| Crystal | Theory | Remark | Electron barrier [eV] |
|---|---|---|---|
| IrSi(010) deposited on Ba2ZnBi2(010) | ML-r2SCAN+rVV10 with HSE06 band edges | this method failed a lab check | 0.1 |
| Nb(110) deposited on tetragonal PbTiO3(210), coincidence cell 2 | ML-r2SCAN+rVV10 with HSE06 band edges | this method failed a lab check | 0.3 |
| DyH2(111) deposited on Ca2PI(0001) | ML-r2SCAN+rVV10 with HSE06 band edges | this method failed a lab check; 4f levels left out | 0.4 |
| Nb(100) deposited on cubic SrZrO3(100) | ML-r2SCAN+rVV10 with HSE06 band edges | this method failed a lab check | 1.1 |